# Neural-network predictions for known or invented materials (not first-principles results)

When the interface of CdSe with CdTe, (001) orientation, at the in-plane lattice constant of Zn0.125Cd0.875Se is calculated with ML-HSE06+SOC (remark: this method failed a lab check), the valence band step from CdTe to CdSe is -1.01 eV.
We ran ML-HSE06+SOC on the interface of ZnS0.125Se0.875 with Zn0.3125Cd0.4375Mg0.25S, (001) orientation, at the in-plane lattice constant of GaAs (remark: this method failed a lab check) and found that its valence band step from Zn0.3125Cd0.4375Mg0.25S to ZnS0.125Se0.875 is 0.81 eV.